Estimated by a model fitted to DFT

With ML-estimated HSE06 hybrid DFT, we obtain for Te on Sb's site next to Ti on Ga's site in zinc-blende GaSb (F-43m) a pair binding energy ((Te$_{Sb}$–Ti$_{Ga}$)$^{0}$ from Te$_{Sb}^{+1}$ + Ti$_{Ga}^{+1}$ + 2 e⁻, energy cost of separating the pair) of 0.14 eV.
Calculations on a nearest-neighbor Ta$_{Zr}$–Ta$_{Zr}$ pair in m-zirconia with ML-predicted HSE06 hybrid DFT yield a pair binding energy ((Ta$_{Zr}$–Ta$_{Zr}$)$^{+2}$ from Ta$_{Zr}^{+1}$ + Ta$_{Zr}^{+1}$, energy cost of separating the pair) of -0.11 eV.